Machine-learning estimates, not calculations

* P-6m2 WC(11-20) on Im-3m Na(100): estimated r2SCAN+rVV10 W_sep 1.52 J/m^2
* LaPd3(100) (Pm-3m)/PdCoO2(01-12) (R-3m): estimated r2SCAN+rVV10 W_sep 2.65 J/m^2
* Nb3Sn(100) (Pm-3n)/LaPd3(100) (Pm-3m): estimated r2SCAN+rVV10 W_sep 4.15 J/m^2
* Pm-3n V3Si(100) on P63/mmc TiSe(10-10): estimated r2SCAN+rVV10 W_sep 2.69 J/m^2
* Ba2MgWO6(100) (Fm-3m)/Ba2CaWO6(001) (I4/m): estimated r2SCAN+rVV10 W_sep 2.92 J/m^2
* ScPt3(111) (Pm-3m)/TiO2(100) (P42/mnm): estimated r2SCAN+rVV10 (remark: this method failed a lab check: work of separation) W_sep 1.08 J/m^2
* TbMg(110) (Pm-3m)/FeNi3(100) (Pm-3m): estimated r2SCAN+rVV10 W_sep 3.33 J/m^2
* I4/mmm In(001) on I41/a SrAu2O4(110): estimated r2SCAN+rVV10 (remark: this method failed a lab check: work of separation) W_sep 2.76 J/m^2
* Sb(0001) (R-3m)/Rb2PtS2(001) (Immm): estimated r2SCAN+rVV10 (remark: this method failed a lab check: work of separation) W_sep 0.31 J/m^2
* Ti2Se(100) (Pnnm)/NbSi2(10-10) (P6222): estimated r2SCAN+rVV10 W_sep 3.44 J/m^2
* Nb3Te(110) (Pm-3n)/BaSnO3(110) (Pm-3m): estimated r2SCAN+rVV10 (remark: this method failed a lab check: work of separation) W_sep 3.32 J/m^2
* YZn(100) (Pm-3m)/C(100) (Fd-3m): estimated r2SCAN+rVV10 (remark: this method failed a lab check: work of separation) W_sep 4.96 J/m^2
* GaSe(0001) (P-6m2)/GdNbO4(110) (C2/c): estimated r2SCAN+rVV10 W_sep 0.35 J/m^2
* film of Ca(111) on rock salt-structured LiF(001): estimated r2SCAN+rVV10 (remark: this method failed a lab check: a work of adhesion's change between two substrates) W_sep 0.25 J/m^2
* LaCuOSe(100) (P4/nmm)/RbTbS2(10-14) (R-3m): estimated r2SCAN+rVV10 W_sep 1 J/m^2
* film of RuAl(110) on molybdenum disilicide-structured MoSi2(110): estimated r2SCAN+rVV10 (remark: this method has passed no lab check, and failed one on pairs that react) W_sep 4.51 J/m^2
* Ta5B6(010) (Cmmm)/MoSi2(001) (I4/mmm): estimated r2SCAN+rVV10 W_sep 4.09 J/m^2
* MoSi2(110) (I4/mmm)/BiTi8O7(010) (Cmmm): estimated r2SCAN+rVV10 W_sep 2.15 J/m^2
* P-6m2 ZrTe(10-11) on Fm-3m TiC(100): estimated r2SCAN+rVV10 W_sep 1.99 J/m^2
* CuAl(11-2) (C2/m)/Tm(10-11) (P63/mmc): estimated r2SCAN+rVV10 W_sep 3 J/m^2
* Ti3Al(0001) (P63/mmc)/Be(0001) (P63/mmc): estimated r2SCAN+rVV10 W_sep 3.79 J/m^2
* RbHoSe2(0001) (R-3m)/UO2F2(0001) (R-3m): estimated r2SCAN+rVV10 W_sep 0.4 J/m^2
* AlGaN2(100) (Pmc21) [wurtzite (11-20)]/ZnO(10-10) (P63mc): estimated r2SCAN+rVV10 W_sep 2.13 J/m^2
* Fd-3m HfMo2(100) on Pm-3m ScPd3(100): estimated r2SCAN+rVV10 W_sep 4.33 J/m^2
* P-6m2 WC(10-10) on I4/mmm Ca4P2O(001): estimated r2SCAN+rVV10 (remark: this method failed a lab check: work of separation) W_sep 1.22 J/m^2
* FeNi3(100) (Pm-3m)/SrGd2O4(001) (Pnma): estimated r2SCAN+rVV10 (remark: this method failed a lab check: work of separation) W_sep 1.56 J/m^2
* Zr3Te(100) (I-4)/TaRu(101) (P4/mmm): estimated r2SCAN+rVV10 W_sep 3.15 J/m^2
* film of In(101) on Ca-terminated orthorhombic perovskite-structured CaTiO3(010): estimated r2SCAN+rVV10 (remark: this method failed a lab check: a work of adhesion's change between two substrates) W_sep 0.56 J/m^2
* MgPdF6(01-12) (R-3)/LaAlO3(0001) (R-3c): estimated r2SCAN+rVV10 W_sep 0.99 J/m^2
* Cu2ZnSnS4(100) (I-4)/GdTaO4(001) (P2/c): estimated r2SCAN+rVV10 W_sep 0.89 J/m^2
* CsPbBr3(100) (Pm-3m)/PbZrO3(001) (Pbam): estimated r2SCAN+rVV10 W_sep 1.02 J/m^2
* FeAl3Si2(100) (Pbcn)/TaN(11-20) (P-62m): estimated r2SCAN+rVV10 W_sep 2.11 J/m^2